# Learned estimates of DFT results for materials that may not exist (not calculations)

ML-r²SCAN predicts that Sc5Sn3 (space group P63/mcm) has a C13 of 29 GPa.
ML-r²SCAN gives Nb4TcMo10 (space group Cm) a C13 of 167 GPa.
ML-r²SCAN gives Hf2TiNi4Au (space group Pnnm) a C13 of 131 GPa.
ML-r²SCAN gives Sc4RhIrSn2 (space group R3m) a C13 of 68 GPa.
ML-r²SCAN predicts that Si6GeN2O11 (space group Pmma) has a C13 of 43 GPa.
ML-r²SCAN gives Sc16W2N15 (space group Pbcn) a C13 of 112 GPa.
ML-r²SCAN predicts that Ti5Fe6Ga (space group Cmmm) has a C13 of 111 GPa.
ML-r²SCAN predicts that Y2ThC2 (space group P-3m1) has a C13 of 31 GPa.
ML-r²SCAN predicts that AgInSeS (space group Cc) has a C13 of 48 GPa.
ML-r²SCAN gives BaSrLaGe (space group Amm2) a C13 of 14 GPa.
ML-r2SCAN+rVV10 gives Dy5VCuSnS11 (space group Imma) a C13 of 51 GPa.
ML-r²SCAN gives Ra3SrMgCrO8 (space group P212121) a C13 of 50 GPa.
ML-r²SCAN predicts that Ti6NiSb2 (space group P-62m) has a C13 of 87 GPa.
ML-r²SCAN gives AlRuSbO6 (space group P42nm) a C13 of 155 GPa.
ML-r²SCAN gives Sc12Ga9Ni2Au (space group Cmc21) a C13 of 59 GPa.
ML-r²SCAN predicts that Ca3Mg3CuZnAl (space group P-6) has a C13 of 33 GPa.